Estimated by a model fitted to DFT

Calculations on orthorhombic Cr₃C₂(100) on top of face-centered cubic Pd(110) with ML-predicted r2SCAN+rVV10 yield a work of separation of 4.68 J/m^2.
With ML-predicted r2SCAN+rVV10, we obtain for tetragonal Pt₂Si(112) on top of tetragonal InGaSb₂(100) [zincblende (110)] (remark: this method failed a lab check: work of separation) a work of separation of 1.6 J/m^2.
With ML-predicted r2SCAN+rVV10, we obtain for cubic LaZn(110) on top of tetragonal InGaSb₂(001) [zincblende (100)] (remark: this method failed a lab check: work of separation) a work of separation of 1.69 J/m^2.
Calculations on hexagonal ScTe(101̄0) on top of hexagonal CaAgAs(101̄0) with ML-predicted r2SCAN+rVV10 (remark: this method failed a lab check: work of separation) yield a work of separation of 1.24 J/m^2.
With ML-predicted r2SCAN+rVV10, we obtain for hexagonal HfB₂(101̄1) on top of orthorhombic BaPd(010) a work of separation of 1.76 J/m^2.
Calculations on tetragonal ZrS(001) on top of cubic SrTe(100) with ML-predicted r2SCAN+rVV10 (remark: this method failed a lab check: work of separation) yield a work of separation of 0.36 J/m^2.
Calculations on Fm-3m CoSi2(111) on R-3 BiI3(0001) with ML-predicted r2SCAN+rVV10 (remark: this method failed a lab check: work of separation) yield a work of separation of 0.52 J/m^2.
Calculations on Sc(0001) deposited on B-type pentoxide-structured Ta₂O₅(100) with ML-predicted r2SCAN+rVV10 (remark: this method failed a lab check: a work of adhesion's change between two substrates) yield a work of separation of 3.16 J/m^2.
With ML-predicted r2SCAN+rVV10, we obtain for cubic InSb(110) on top of monoclinic LuNbO₄(110) a work of separation of 0.44 J/m^2.
Calculations on monoclinic Cu₂SiSe₃(010) on top of cubic antiperovskite Na₃OCl(110) with ML-predicted r2SCAN+rVV10 yield a work of separation of 0.35 J/m^2.
With ML-predicted r2SCAN+rVV10, we obtain for tetragonal CuGaS₂(110) on top of B3 AlSb(110) a work of separation of 0.6 J/m^2.
Calculations on orthorhombic Ni₂Si(001) on top of C49 HfGe₂(010) with ML-predicted r2SCAN+rVV10 yield a work of separation of 3.59 J/m^2.
Calculations on Pm-3m ZrRu(111) on R-3m CaGa2As2(10-14) with ML-predicted r2SCAN+rVV10 (remark: this method failed a lab check: work of separation) yield a work of separation of 2.58 J/m^2.
Calculations on cubic Laves phase PrMg₂(111) on top of hexagonal Ti₂AlC(0001) with ML-predicted r2SCAN+rVV10 yield a work of separation of 2.6 J/m^2.
With ML-predicted r2SCAN+rVV10, we obtain for Nb(110) deposited on CuAl2-structured Ta₂Si(112) (remark: this method has passed no lab check, and failed one on pairs that react) a work of separation of 4.38 J/m^2.
With ML-predicted r2SCAN+rVV10, we obtain for rhombohedral NaLuS₂(101̄4) on top of orthorhombic CaSnO₃(001) a work of separation of 0.91 J/m^2.
With ML-predicted r2SCAN+rVV10, we obtain for A15 Cr₃Si(100) on top of hexagonal LaZn₅(0001) a work of separation of 3.62 J/m^2.
With ML-predicted r2SCAN+rVV10, we obtain for Pm-3m YPd3(100) on F-43m BAs(100) (remark: this method failed a lab check: work of separation) a work of separation of 2.87 J/m^2.
Calculations on orthorhombic Ni₂Si(001) on top of tetragonal Ti₃Ge(110) with ML-predicted r2SCAN+rVV10 yield a work of separation of 3.86 J/m^2.
Calculations on cubic ScSb(100) on top of B1 HoS(100) with ML-predicted r2SCAN+rVV10 yield a work of separation of 0.93 J/m^2.
With ML-predicted r2SCAN+rVV10, we obtain for FeSi-type PdGa(110) on top of cubic RhSi(100) a work of separation of 2.69 J/m^2.
With ML-predicted r2SCAN+rVV10, we obtain for Fm-3m SrO(100) on R-3m Sr2NBr(10-11) a work of separation of 0.33 J/m^2.
With ML-predicted r2SCAN+rVV10, we obtain for face-centered cubic Pd(110) on top of orthorhombic TiGe₂(111) a work of separation of 4.03 J/m^2.
Calculations on I4/m Nb4N5(001) on Fm-3m ZrN(100) with ML-predicted r2SCAN+rVV10 yield a work of separation of 2.81 J/m^2.
Calculations on P63/mmc Hf3Al3C5(0001) on R3c Ag3AsSe3(11-20) with ML-predicted r2SCAN+rVV10 (remark: this method failed a lab check: work of separation) yield a work of separation of 1.9 J/m^2.
With ML-predicted r2SCAN+rVV10, we obtain for I4/mmm NbPd3(112) on P63/mmc Tl(10-10) a work of separation of 1.96 J/m^2.
Calculations on cubic InSb(110) on top of rhombohedral TiNb₃O₆(101̄1) with ML-predicted r2SCAN+rVV10 yield a work of separation of 0.49 J/m^2.
With ML-predicted r2SCAN+rVV10, we obtain for cubic CdS(100) on top of cubic VFeSb(100) a work of separation of 2.31 J/m^2.
Calculations on fcc Cu(100) on top of cubic K₂Pt(110) with ML-predicted r2SCAN+rVV10 (remark: this method failed a lab check: work of separation) yield a work of separation of 1.49 J/m^2.
Calculations on La(001) deposited on orthorhombic perovskite-structured LaInO₃(010) with ML-predicted r2SCAN+rVV10 (remark: this method failed a lab check: a work of adhesion's change between two substrates) yield a work of separation of 3.94 J/m^2.
Calculations on Pd(001) deposited on Al-terminated 211 MAX-structured V₂AlC(0001) with ML-predicted r2SCAN+rVV10 (remark: this method has passed no lab check, and failed one on pairs that react) yield a work of separation of 4.9 J/m^2.
Calculations on orthorhombic Ni₂Si(100) on top of TiSi₂(010) (Cmcm) with ML-predicted r2SCAN+rVV10 yield a work of separation of 4.52 J/m^2.